* AlVTiO₆ (space group P4₂nm): ML-r2SCAN+U splitting between the top valence band and the next same-spin band 0.218 eV
* Eu2CdI6 (space group P-31m): ML-r2SCAN+rVV10 splitting between the top valence band and the next same-spin band 0.000 eV
* Cr₂CuNiO₈ (space group C2): ML-r2SCAN+U splitting between the top valence band and the next same-spin band 0.284 eV
* Ni₂Zr₇O₁₆ (space group I4₁/amd): ML-r2SCAN+U splitting between the top valence band and the next same-spin band 0.028 eV